Surrogate-model predictions

{"formula": "zinc-blende InP", "case": "V_P-Cl_i complex", "xc": "ML-HSE06", "reaction energy gain for v_P(+1) + Cl_i(-1) → v_P–Cl_i(0) [eV]": 1.64}
{"formula": "2H-WSe2", "sg": "P63/mmc", "case": "Lu on W's site next to interstitial F", "xc": "ML-estimated HSE06", "binding energy evaluated at the conduction band's bottom [eV]": -0.35}
{"formula": "diamond", "case": "Bi on C's site next to interstitial Li", "xc": "ML-estimated HSE06", "binding energy for E_F pinned at the valence band's top [eV]": -0.31}
{"formula": "silicon", "case": "complex of sulfur on the silicon site and a Na_i interstitial", "xc": "ML-HSE06", "binding energy (positive if they attract) (Fermi level at the conduction band's bottom) [eV]": 0.78}
{"formula": "4H-SiC", "case": "first-neighbour pair formed by Hf substituting for C and the H interstitial", "xc": "ML-estimated HSE06", "reaction energy gain for Hf_C(0) + H_i(-1) → Hf_C–H_i(-1) [eV]": 0.64}
{"formula": "diamond-cubic Ge", "case": "1NN complex of Te at a site normally held by Ge with interstitial K", "xc": "ML-estimated HSE06", "association energy for Te_Ge(+2) + K_i(+1) → Te_Ge–K_i(+3) [eV]": -0.5}
{"formula": "α-Al2O3", "sg": "R-3c", "case": "beryllium on the aluminum site paired with a zinc atom occupying an aluminum site", "xc": "estimated HSE06", "Fermi-level-dependent binding energy at the conduction band's bottom [eV]": -0.41}
{"formula": "wurtzite AlN", "sg": "P63mc", "case": "complex of a C_Al substitution and a P atom occupying a N site", "xc": "ML-HSE06", "binding energy associated with C_Al(-2) + P_N(0) → C_Al–P_N(-2) [eV]": 2.3}
{"formula": "α-GaN", "case": "nearest-neighbour pair of Ti at a site normally held by Ga and F at an interstitial site", "xc": "surrogate HSE06", "energy gain upon Ti_Ga(+1) + F_i(-1) → Ti_Ga–F_i(0) [eV]": 0.97}
{"formula": "cuprite Cu2O", "case": "single Mn atom replacing Cu immediately neighbouring the V_O defect", "xc": "ML-HSE06", "binding energy (positive if they attract) (Mn_Cu(+2) + v_O(0) → Mn_Cu–v_O(+2)) [eV]": 0.12}
{"formula": "InGaZnO4", "sg": "P2/m", "case": "zirconium atom occupying a zinc site paired with interstitial sodium, an ordered alloy", "xc": "estimated HSE06", "association energy for Zr_Zn(+2) + Na_i(+1) → Zr_Zn–Na_i(+3) [eV]": -0.6}
{"formula": "Hf0.5Zr0.5O2 in hafnia's polar orthorhombic form, with Hf and Zr in alternate (001) planes", "case": "iron at a zirconium site paired with titanium on the hafnium site", "xc": "estimated HSE06", "energy lowering upon pairing, Fe_Zr(-2) + Ti_Hf(0) → Fe_Zr–Ti_Hf(-2) [eV]": 0.2}
{"formula": "polar orthorhombic HfO2", "sg": "Pca21", "case": "Re_Hf substitution paired with a vacant Hf site", "xc": "ML-predicted HSE06", "energy released by the reaction Re_Hf(+3) + v_Hf(-4) → Re_Hf–v_Hf(-1) [eV]": 2.84}
{"formula": "monoclinic Ga2O3", "case": "first-neighbour pair formed by P substituting for Ga and interstitial Li", "xc": "ML-estimated HSE06", "binding energy (positive if they attract) (P_Ga(0) + Li_i(+1) → P_Ga–Li_i(+1)) [eV]": 0.38}
{"formula": "bixbyite In2O3", "case": "missing O atom paired with vanadium in an interstitial position", "xc": "surrogate HSE06", "binding energy for neutral pair from neutral constituents (energy cost of separating the pair) [eV]": 0.7}
{"formula": "β-Si3N4", "sg": "P63/m", "case": "nearest-neighbour configuration of one Al atom in place of a host Si atom and the Sn-on-Si substitution", "xc": "estimated HSE06", "neutral complex dissociation energy [eV]": 0}
{"formula": "tetragonal SrTiO3", "case": "C_O-Mg_Sr pair", "xc": "ML-HSE06", "defect-pair binding energy for C_O(-2) + Mg_Sr(0) → C_O–Mg_Sr(-2) [eV]": 0.15}
{"formula": "rhombohedral perovskite LaAlO3", "case": "In on La's site next to Sb on Al's site", "xc": "ML-predicted HSE06", "binding energy (positive if they attract) (Fermi level at the conduction band's bottom) [eV]": 0.31}
{"formula": "2H-MoS2", "case": "Be on Mo's site next to W on Mo's site", "xc": "estimated HSE06", "defect-pair binding energy for Be_Mo(-3) + W_Mo(0) → Be_Mo–W_Mo(-3) [eV]": -0.12}
{"formula": "orthorhombic Si2N2O", "case": "complex of In at a Si site and a N atom occupying an O site", "xc": "surrogate HSE06", "binding energy (positive if they attract) (In_Si(0) + N_O(0) → In_Si–N_O(0)) [eV]": 0.94}
{"formula": "α-quartz SiO2", "case": "C_Si-Lu_Si complex", "xc": "estimated HSE06", "reaction energy gain for C_Si(0) + Lu_Si(-1) → C_Si–Lu_Si(-1) [eV]": 1.01}
{"formula": "cubic Y2O3", "sg": "Ia-3", "case": "Ge in place of one Y atom next to Ti substituting for Y", "xc": "ML-estimated HSE06", "binding energy associated with Ge_Y(+1) + Ti_Y(+2) → Ge_Y–Ti_Y(+3) [eV]": 0.21}
{"formula": "In0.5Ga0.5As, with In and Ga in alternate (001) planes (the real alloy is mostly random)", "case": "Na_i defect directly beside an interstitial Cl atom", "xc": "estimated HSE06", "complex binding energy, Cl_i(-1) + Na_i(+1) → Cl_i–Na_i(0) [eV]": 0.56}
{"formula": "quartz-type GeO2", "case": "substitutional W on the Ge site paired with Cl occupying one O site at nearest-neighbour distance", "xc": "estimated HSE06", "binding energy (positive if they attract) (Cl_O(0) + W_Ge(0) → Cl_O–W_Ge(0)) [eV]": 0.65}
{"formula": "zinc-blende ZnS", "case": "interstitial Be as a nearest neighbour of a single W atom replacing Zn", "xc": "ML-predicted HSE06", "binding energy (positive if they attract) (W_Zn(0) + Be_i(+1) → W_Zn–Be_i(+1)) [eV]": 1.42}
{"formula": "zinc-blende SiGe", "case": "Se_Ge-Na_i complex, an ordered alloy", "xc": "ML-predicted HSE06", "E_B (neutral) [eV]": 0.55}
{"formula": "wurtzite BeO", "case": "vacancy of O next to interstitial Ni", "xc": "estimated HSE06", "binding energy (positive if they attract) (v_O(+1) + Ni_i(+1) → v_O–Ni_i(+2)) [eV]": 1.07}
{"formula": "BN", "sg": "F-43m", "case": "single Al atom replacing B directly beside substitutional W on the B site", "xc": "ML-HSE06", "complex binding energy with E_F at the conduction band's bottom [eV]": 0.49}
{"formula": "wurtzite ZnO", "case": "Ag occupying one Zn site directly beside the Ni_i defect", "xc": "surrogate HSE06", "binding energy associated with Ag_Zn(0) + Ni_i(+2) → Ag_Zn–Ni_i(+2) [eV]": 0.54}
{"formula": "cubic BAs", "case": "first-neighbour pair formed by the Mg-on-B substitution and one As atom in place of a host B atom", "xc": "estimated HSE06", "fixed-charge binding energy for As_B(+2) + Mg_B(-1) → As_B–Mg_B(+1) [eV]": 0.86}
{"formula": "hexagonal La2O3", "case": "vacant La site beside a Na_La substitution", "xc": "ML-HSE06", "binding energy (positive if they attract) (Fermi level at mid-gap) [eV]": -0.64}
{"formula": "sphalerite ZnSe", "case": "single Sc atom replacing Zn with the Hf-on-Zn substitution as its nearest neighbour", "xc": "surrogate HSE06", "equilibrium binding energy at the conduction band's bottom [eV]": 0.21}